a-SiO2/(Mo,Zr)O_x/a-HfO2 (Mo:Zr = 75:25 in the interlayer) was studied in ML-r2SCAN (remark: a learned potential made the glass; this method failed a lab check; the HfO2 is largely crystalline), where its threshold voltage shift equals -0.21 V. YLaF6 [P-3c1] was studied in ML-r2SCAN, where its electronic part of the relative permittivity at the r²SCAN level equals 2.7. Within ML-r²SCAN with HSE06 band edges, Li vacancy in LiAgPdF5 [C2/c] (in the growth that favours it most) (remark: further charges may be stable) is found to have a formation energy with the Fermi level at midgap of 0.4 eV. CsPaO3 [C2/m, #12] was studied in ML-r2SCAN, where its effective hole mass equals 2.9 m_0. Within ML-r²SCAN+rVV10, melt-quenched amorphous Sn23Zr10.3O66.7 (remark: a learned potential made the glass) is found to have a material density of 6.2 g cm⁻³. Within ML-r²SCAN+rVV10, K2ThSeS2 [C2/m, #12] is found to have a CBM effective mass of 1.1 m_0. Within ML-r²SCAN+rVV10 with HSE06 band edges, Li_{Mg} in MgAl2S4 [R-3m, #166] (in the growth that favours it most) (remark: further charges may be stable) is found to have a formation energy with the Fermi level at midgap of 0.6 eV. Within ML-r2SCAN, Li11TiSb5 [Cm, #8] is found to have a total (electronic + ionic) dielectric constant of 17. Within ML-r2SCAN, the a-ZrO2–Ca3Ti interface (remark: a learned potential made the glass) is found to have an unrelaxed W_sep of 3.7 J/m^2. a film of Pnma Sr3SiO(100) on Cmcm HfGe2(001), fit 3 was studied in ML-r²SCAN+rVV10 (remark: this method failed a lab check), where its work of separation equals 1.3 J/m^2. Within ML-r²SCAN+rVV10 with HSE06 band edges, Pnma Sr2Ge(001) on R-3m RbLaO2(10-14), fit 2 is found to have a valence band offset ΔE_v (positive if lower in RbLaO2) of 3.4 eV. melt-quenched amorphous Al–La–Si–O (19 at.% Al, 13.6 at.% La, 6.2 at.% Si and 61.2 at.% O) was studied in ML-r2SCAN (remark: a learned potential made the glass), where its formation energy per atom (ΔE_f) equals -3.3 eV per atom. Within ML-r²SCAN+rVV10 with HSE06 band edges, ML SnO on a Ti2CCl2 electrode (remark: this method failed a lab check) is found to have an n-type barrier height of 2.6 eV. Y3Mg3Pd2In [P-62m, #189] was studied in ML-r2SCAN, where its predicted band-gap energy equals 0.0 eV. The (-111) surface of Ra2ZnSiTeO8 [P-1] was studied in ML-r2SCAN, where its ionization energy equals 5.4 eV. melt-quenched amorphous Li–Zr–O–N (36.3 at.% Li, 18.7 at.% Zr, 23.8 at.% O and 21.1 at.% N) was studied in ML-r²SCAN+rVV10 (remark: a learned potential made the glass), where its formation energy per atom (E_form) equals -2.1 eV per atom. Cr(110) bonded to MgTiO3(10−14) was studied in ML-r²SCAN+rVV10 (remark: this method failed a lab check), where its work of separation equals 1.8 J/m^2. Dy2Zn3Pt7 [R3m, #160] was studied in ML-r2SCAN (remark: 4f levels left out), where its predicted band-gap energy equals 0.0 eV. NpO [Fm-3m] was studied in ML-r2SCAN, where its predicted band-gap energy equals 0.0 eV. Y3ZrPC3 [I4mm, #107] was studied in ML-r2SCAN, where its elastic shear modulus equals 81 GPa. Within ML-r²SCAN with HSE06 band edges, TaSi2 in contact with O-terminated diamond(100) (remark: this method failed a lab check) is found to have an n-type barrier height of 3.0 eV. ML PtS2 on a HfN(100) electrode was studied in ML-r²SCAN+rVV10, where its unrelaxed work of adhesion equals 2.6 J/m^2. Ga(010) on ReB2(11−20) (rhenium diboride structure) was studied in ML-r²SCAN+rVV10 (remark: this method failed a lab check), where its work of separation equals 3.3 J/m^2. a SrZrO3/KTa0.5Nb0.5O3 heterostructure, strained to SrTiO3 (001) was studied in an ML model of a dielectric-dependent hybrid + SOC (remark: this method failed a lab check), where its conduction band offset ΔE_c (positive if lower in SrZrO3) equals -2.3 eV.